Rough figures, taken from calculations and perturbed at random.

The value we adopt for the approximate HSE06 binding energy (positive if they attract) (between neutral defects) of N on P's site next to N on P's site in zinc-blende GaP (F-43m) is about 0.32 eV.
Approximate r²SCAN+rVV10 predicts the work of separation for orthorhombic Ca$_{2}$SnO$_{4}$(010) on top of tetragonal NbO$_{2}$(100) to be 2.05 J/m².
For Bi on Si's site next to In on Si's site in diamond cubic Si (Fd-3m), approximate HSE06 gives the binding energy (positive if they attract) (between neutral defects) as 1.11 eV.
For a system consisting of N incorporated on the O sublattice neighboring Sn incorporated on the Hf sublattice in baddeleyite-type hafnium oxide, the approximate HSE06 metastable transition level below conduction band (0/-1) is about 4.30 eV.
Our approximate HSE06 estimate of the migration barrier (along [0 0 1]) for Hf diffusing interstitially in rutile titanium dioxide (P4$_{2}$/mnm, tetragonal, q = +4) (remark: In r2SCAN a form with the displaced host atom further from the guest, or the host further rearranged, lies up to 0.6 eV below the lowest compact form) is 1.1 eV.
Within approximate r²SCAN, the segregation energy (from the interior of Si) for Sb_Ge or Sb_Si at the interface between Si and the Si$_{0.75}$Ge$_{0.25}$(001) substrate (1.66×10¹⁴ atoms/cm²) (remark: the alloy is an ordered stand-in) comes to about -0.06 eV.
The approximate PBE0 value of the binding energy (positive if they attract) (F_O(+1) + Hf_In(+1) → F_O–Hf_In(+2)) for F incorporated on the O sublattice neighboring Hf incorporated on the In sublattice in IGZO (InGaZnO$_{4}$) (P2/m, monoclinic, atomically ordered alloy) is about 0.2 eV.
The short answer is that the approximate r²SCAN (VASP, relaxed, force limit: 0.01, k points: 4) segregation energy from the bulk for sample 3 of Si$_{0.5}$Ge$_{0.5}$ contacted by amorphous Ti$_{0.62}$(Si,Ge)0.38 with the Si atom at site 1 of plane 5 (adjacent to 1 Ge and 3 Si) replaced by P is -0.6 eV.
For reference, the approximate r²SCAN (Ansatz, relaxing) segregation energy per defect for a Σ3(112) boundary in molybdenum containing an interstitial sulfur impurity at site 1 is -1.36 eV.
What does approximate HSE06 give for the binding energy (positive if they attract) (between neutral defects) of Ge incorporated on the Si sublattice neighboring N incorporated on the O sublattice in α-quartz silica (P3$_{2}$21, trigonal)? about 0.1 eV.
The transition level below conduction band (0/-1) that approximate HSE06 assigns to substitutional B neighboring the vacancy in α-germanium is about 0.15 eV.
Entry for P63/mmc Ti(10-11) on Pmc21 InGaN2(100) [wurtzite (11-20)] (remark: this method failed a lab check: work of separation): approximate r²SCAN+rVV10 work of separation = 4.03 J/m².
Approximate r²SCAN with HSE06 band edges electron barrier for Zr$_{3}$Si$_{2}$ on Si(100), with B segregation (remark: this method failed its lab check): about 0.27 eV.
Q: What is the approximate HSE06+SOC hole barrier from the first layer into the second for the Hg$_{x}$Zn$_{1-x}$Se (x = 0.4375)/CdS$_{1-x}$Te$_{x}$ (x = 0.0625) interface, (001) orientation, at the in-plane lattice constant of InP? A: about 0.57 eV.
